| compound | functional | remark | Schottky barrier to the valence band [eV] |
|---|---|---|---|
| Ag (110) contact on PbB2O4 (001) (Pbcn) | ML-r²SCAN+rVV10 with HSE06 band edges | this method failed a lab check | 3.2 |
| I4/mmm Mn3Ga(001) on 4H SiC(0001)A | ML-r²SCAN+rVV10 with HSE06 band edges | this method failed a lab check | 1.6 |
| NbC (100) contact on Mg3Nb6O11 (11-20) | ML-r²SCAN+rVV10 with HSE06 band edges | this method failed a lab check | 0.7 |
| P63/mmc Ti(0001) on P42/mnm ZnF2(100) | ML-r²SCAN+rVV10 with HSE06 band edges | this method failed a lab check | 5.2 |
| Cu (110) contact on BAs (100), coincidence cell 2 | ML-r²SCAN+rVV10 with HSE06 band edges | this method failed a lab check | 0.3 |
| Fm-3m Pt(111) on I41/amd ScVO4(110) | ML-r²SCAN+rVV10 with HSE06 band edges | this method failed a lab check | 3.5 |
| Cr2AlC (0001) contact on CuSbS2 (001) | ML-r²SCAN+rVV10 with HSE06 band edges | this method failed a lab check | 0.9 |
| Cr3C (001) contact on trigonal GeO2 (10-10), coincidence cell 2 | ML-r²SCAN+rVV10 with HSE06 band edges | this method failed a lab check | 4.7 |